Calculated results with some random noise added

When In on Si's site next to interstitial O in diamond cubic Si in Fd-3m is calculated with approximate HSE, the complex binding energy (E_F at midgap, energy cost of separating the pair) is -0.1 eV.